Rough figures, taken from calculations and perturbed at random

4H-SiC in P63mc, Sc on Si's site next to Si on C's site
functional: approximate HSE06
E_bind for (Sc_Si–Si_C)^+ from Sc_Si^0 + Si_C^+ (> 0 is attractive): 1.68 eV